A fitted model's guesses for possibly hypothetical materials

With ML-r2SCAN meta-GGA, we obtain for trigonal PdTcTi2 (P312) an interband imaginary permittivity ε″ at 1 eV of 34.
With ML-r2SCAN meta-GGA, we obtain for La3Ru2Ge7 (Cmmm) an interband imaginary permittivity ε″ at 1 eV of 31.
Calculations on rhombohedral FeMgScZn (R3) with ML-r2SCAN meta-GGA yield an interband imaginary permittivity ε″ at 1 eV of 39.
With ML-r2SCAN meta-GGA, we obtain for orthorhombic Mo5N8Y5 (Pmna) an interband imaginary permittivity ε″ at 1 eV of 15.
With ML-r2SCAN meta-GGA, we obtain for tetragonal FeIn4Ni7Sc2Si4 (I4/mmm) an interband imaginary permittivity ε″ at 1 eV of 31.
With ML-r2SCAN meta-GGA, we obtain for trigonal BaLaNi2Zn2 (P-3m1) an interband imaginary permittivity ε″ at 1 eV of 32.
With ML-r2SCAN meta-GGA, we obtain for cubic AlInPd4 (F-43m) an interband imaginary permittivity ε″ at 1 eV of 32.
With ML-r2SCAN meta-GGA, we obtain for orthorhombic Ge3Pt3Rh9V8Zn (Pmmm) an interband imaginary permittivity ε″ at 1 eV of 45.